ML estimates for materials that may not exist (not first-principles results).

ML-r²SCAN run on TiRu4Ga3 (P4/mmm, tetragonal) finished: logarithmic derivative of the magnetic moment with respect to volume = 7.05
ML-r²SCAN run on Cu6W2SnS8 (P-4m2, tetragonal) finished: logarithmic derivative of the magnetic moment with respect to volume = 0.84
ML-r²SCAN run on Y5ScRu4 (P4/mmm, tetragonal) finished: logarithmic derivative of the magnetic moment with respect to volume = 1.15
ML-r²SCAN+U run on Si12CoO20 (I23, cubic) finished: logarithmic derivative of the magnetic moment with respect to volume = -0.04
ML-r²SCAN run on Sc4Co2CuGa (R-3m, rhombohedral) finished: logarithmic derivative of the magnetic moment with respect to volume = 1.34
ML-r²SCAN run on ZrSnNiSi2 (I-4m2, tetragonal) finished: logarithmic derivative of the magnetic moment with respect to volume = 2.98
ML-r²SCAN run on Cu3YF8 (Pm-3m, cubic) finished: logarithmic derivative of the magnetic moment with respect to volume = 0.07
ML-r²SCAN run on Ca6MgNi3AgPt2 (Cmce, orthorhombic) finished: logarithmic derivative of the magnetic moment with respect to volume = 4.10
ML-r²SCAN run on V3InN (Cmmm, orthorhombic) finished: logarithmic derivative of the magnetic moment with respect to volume = 3.24
ML-r²SCAN run on TbCo2Si2 (I4/mmm, tetragonal) (remark: 4f moments left out) finished: logarithmic derivative of the magnetic moment with respect to volume = 5.31
ML-r²SCAN+U run on SrSc2Mn3O9 (P-3m1, trigonal) finished: logarithmic derivative of the magnetic moment with respect to volume = 0.36
ML-r²SCAN+U run on CaMn2F6 (Immm, orthorhombic) finished: logarithmic derivative of the magnetic moment with respect to volume = 0.03
ML-r²SCAN run on Co3Sn12Bi3Se5 (P6_3/mcm, hexagonal) finished: logarithmic derivative of the magnetic moment with respect to volume = 4.69
ML-r²SCAN run on ScHf2Fe9 (R-3m) finished: logarithmic derivative of the magnetic moment with respect to volume = 0.92
ML-r²SCAN run on Pd3Ni (P6_3/mmc, hexagonal) finished: logarithmic derivative of the magnetic moment with respect to volume = 0.41
ML-r²SCAN run on Nb3MoZn2 (P4/mmm, tetragonal) finished: logarithmic derivative of the magnetic moment with respect to volume = 4.96
ML-r²SCAN run on CaMn2 (P63/mmc) finished: logarithmic derivative of the magnetic moment with respect to volume = 0.41
ML-r²SCAN run on SrCa7Ni4Ag4 (Amm2, orthorhombic) finished: logarithmic derivative of the magnetic moment with respect to volume = 3.52
ML-r²SCAN+U run on Y2NiTiS6 (P-1, triclinic) finished: logarithmic derivative of the magnetic moment with respect to volume = 0.35
ML-r²SCAN run on TaFeNiAu (F-43m, cubic) finished: logarithmic derivative of the magnetic moment with respect to volume = 1.63
ML-r²SCAN+U run on Li2NiF8 (P2_1/c, monoclinic) finished: logarithmic derivative of the magnetic moment with respect to volume = 0.14
ML-r²SCAN run on Sc4V3Au (P4/mmm) finished: logarithmic derivative of the magnetic moment with respect to volume = 0.83
ML-r²SCAN run on VCo2Zn (P4/mmm, tetragonal) finished: logarithmic derivative of the magnetic moment with respect to volume = 1.82